Wherever a method is named below, the value is a machine-learned estimate of what it would give, not a calculation or measurement. Some random noise has been added.

The estimated r2SCAN data give the interfacial dopant segregation energy for one Fe atom in an interstitial position sitting between the VN film and the Si(001) surface (remark: an idealized interface) as -1.4 eV.
Estimated r2SCAN predicts the bulk-to-interface segregation energy for the Ti_i defect in the interfacial region of CaAl2 (relaxed from COD 1010450)/Si(001) (remark: an idealized interface) to be -0.7 eV.
With exchange and correlation described by estimated r2SCAN, the segregation energy per atom (most stable interface position minus a position inside the semiconductor) for In on a host lattice site at the Si(001) face beneath a layer of Pd2As (remark: an idealized interface) is -1.3 eV.
The segregation energy (final minus initial energy as the dopant leaves the semiconductor interior for the best interface site) obtained with estimated r2SCAN for Li at an interstitial site at the junction of In and Ge(110) (remark: an idealized interface) is -0.3 eV.
Note that the estimated r2SCAN segregation energy (final minus initial energy as the dopant leaves the semiconductor interior for the best interface site) for a single Pd interstitial located at the SiGe(001)/ZrGe2 boundary (remark: an idealized interface) is -1.2 eV.
According to estimated r2SCAN, the dopant segregation energy (positive if the dopant prefers the semiconductor interior to every interface site) for the TiAl/SiGe(001) interface with one Zn atom in place of a host Si atom (remark: an idealized interface) equals -1.6 eV.
Turning to interstitial S at the junction of amorphous In0.8Nb0.2O1.7 and Si(001) (remark: an idealized interface; a learned potential made the glass), the estimated r2SCAN interface segregation energy (referenced to the dopant inside the semiconductor, negative if the best interface site attracts it) amounts to -3.2 eV.
For a system consisting of interstitial B at the interface of Si(001) with an overlayer of Cd (remark: an idealized interface), the estimated r2SCAN segregation energy (negative when the best interface site is more stable than a site inside the semiconductor) is about -2.4 eV.
Q: What is the estimated r2SCAN dopant segregation energy (best interface site relative to the semiconductor interior, negative if the interface is preferred) for the Be-on-Ge substitution at the buried interface of NbN (rock salt)-covered Ge(001) (remark: an idealized interface)? A: -0.2 eV.
Within estimated r2SCAN, the energy of segregation (dopant at the optimal interface site minus dopant in the semiconductor) for ZrAg on Ge(001) with an interstitial Pd atom at the interface (remark: an idealized interface) comes to -2.3 eV.
System: C on the Si sublattice at the V (bcc)/Si(110) interface (remark: an idealized interface); functional: estimated r2SCAN; interfacial segregation energy: -1.9 eV.
Property: segregation energy (energy change on moving the dopant from inside the semiconductor to its most stable interface site); system: GdSi2 on Ge(001) with Na at an interstitial site at the interface (remark: an idealized interface); estimated r2SCAN value: -1.4 eV.
The value we adopt for the estimated r2SCAN segregation energy (dopant energy at the best interface site minus that inside the semiconductor) of substitutional S on the Si site at the junction of Sr and Si(111) (remark: an idealized interface) is -2.0 eV.
Going by estimated r2SCAN, the segregation energy per atom (most stable interface position minus a position inside the semiconductor) for an extra Ru atom between lattice sites sitting between the AuGa (relaxed from COD 9008926) film and the SiGe(110) surface (remark: an idealized interface) should be -1.70 eV.
Our estimated r2SCAN estimate of the segregation energy per dopant atom for the As-on-Si substitution sitting between the Ni2Si (Co2Si type) film and the SiGe(110) surface (remark: an idealized interface) is about -0.6 eV.
Within estimated r2SCAN, the interfacial segregation energy for a single Nb interstitial at the Ge(001) face beneath a layer of Sc3Si5 (remark: an idealized interface) comes to about -2.1 eV.
Applied to a substitutional C atom at the plane of contact between Ir2Si and Ge(001) (remark: an idealized interface), estimated r2SCAN gives the bulk-to-interface segregation energy as about -0.2 eV.
